{"formula": "Ga2Ge4Ir2RuRh3", "sg": "R3m, rhombohedral", "xc": "ML-r2SCAN", "plasma frequency [eV]": 4.74}
{"formula": "YCoAs", "sg": "P42/mmc, tetragonal", "case": "(112) surface", "xc": "ML-r2SCAN", "surface energy [J/m2]": 1.23}
{"formula": "CsPbCl3(100) [Pm-3m] on top of CaPtF6(01-12) [R-3]", "xc": "ML-r²SCAN+rVV10", "remark": "this method failed a lab check", "work of separation [J/m²]": 0.47}
{"formula": "CaCo2CP", "sg": "Cmcm", "xc": "ML-r2SCAN", "bulk modulus [GPa]": 158}
{"formula": "In7GeIrO8", "sg": "F-43m, cubic", "xc": "ML-r2SCAN", "static dielectric constant": 16.8}
{"formula": "Tl9Pd10Pt5", "sg": "C2, monoclinic", "case": "(100) surface", "xc": "ML-r2SCAN", "surface energy [J/m2]": 0.91}
{"formula": "ScRhCuIn", "sg": "F-43m, cubic", "xc": "ML-r2SCAN", "plasma frequency [eV]": 5.52}
{"formula": "P21/m Y2S3(10-1) on P63/mmc BaAgP(0001)", "xc": "ML-r²SCAN+rVV10", "remark": "this method failed a lab check", "work of separation [J/m²]": 0.78}
{"formula": "amorphous Ga49Se51", "xc": "ML-r²SCAN+D3", "remark": "a learned potential made the glass", "formation energy [eV/atom]": -0.68}
{"formula": "Si2N2O(010) (sinoite type) covered by Ir(001)", "xc": "ML-r²SCAN+rVV10", "remark": "this method failed a lab check", "work of separation [J/m²]": 2.81}
{"formula": "ZnVMoO4", "sg": "C2/c, monoclinic", "xc": "ML-r²SCAN+U", "hole mass [m_e]": 3.5}
{"formula": "KH(110) [Fm-3m]/PbSe(100) [Fm-3m] heterostructure", "xc": "ML-r²SCAN+rVV10 with HSE06 band edges", "valence offset (film less substrate) [eV]": -2.16}
{"formula": "amorphous Se66Sc34 oxide", "xc": "ML-r2SCAN", "remark": "a learned potential made the glass", "formation energy [eV/atom]": -2.11}
{"formula": "Ba7Zn21Fe3Pd2Pt15", "sg": "P4/mmm, tetragonal", "xc": "ML-r2SCAN", "formation energy [eV/atom]": -0.57}
{"formula": "HfIr3 contact to 3C-SiC(110)", "xc": "ML-r2SCAN", "interface energy [J/m²]": 2.03}
{"formula": "AgSbSe2", "sg": "Pnma, orthorhombic", "case": "neutral antimony monovacancy, Sb-rich", "xc": "ML-r²SCAN+rVV10", "formation energy [eV]": 1.95}
{"formula": "V3Ge contact to Si(100), with S segregated at the interface", "xc": "ML-r²SCAN with HSE06 band edges", "remark": "this method failed a lab check", "electron barrier [eV]": 0.45}
{"formula": "RbTiF4", "sg": "P4/nmm", "case": "(102) surface, from the bulk band edges", "xc": "ML-HSE06", "ionization energy [eV]": 5.37}
{"formula": "a-HfO2 with a V3Nb metal gate", "xc": "ML-r2SCAN", "remark": "a learned potential made the glass; this method failed a lab check", "effective work function [eV]": 3.73}
{"formula": "amorphous Hf0.51Zr0.45Si0.04O0.8N0.8", "xc": "ML-r²SCAN with HSE06's shift", "remark": "a learned potential made the glass; this method failed a lab check", "predicted Tauc gap [eV]": 3.12}
{"formula": "V-terminated V2AlC(0001) (211 MAX type) covered by Pb(111)", "xc": "ML-r²SCAN+rVV10", "remark": "this method failed a lab check", "work of separation [J/m²]": 2.72}
{"formula": "Co(0001) on Y2SiO5(001) (X2 oxyorthosilicate structure)", "xc": "ML-r²SCAN+rVV10 with HSE06 band edges", "electron barrier [eV]": 3.24}
{"formula": "SrHCl(001) [P4/nmm]/CdTe(100) [F-43m] heterostructure", "xc": "ML-r²SCAN+rVV10 with HSE06 band edges", "valence offset (film less substrate) [eV]": -1.90}
{"formula": "ScZnBe(AsO4)F4", "sg": "I-4m2, tetragonal", "xc": "ML-r2SCAN", "bulk modulus [GPa]": 139}